# Surrogate-model predictions for possibly hypothetical materials (not simulated directly)

crystal & symmetry & theory & remark & result \\
\hline
glassy Ge51Si16Te33 (at.%) & - & ML-r2SCAN+rVV10 & a learned potential made the glass & formation energy 0.11 eV/atom \\
Mg3V3AsP2O15 & P2 & ML-r2SCAN+U & - & hole effective mass mp* 14.9 m0 \\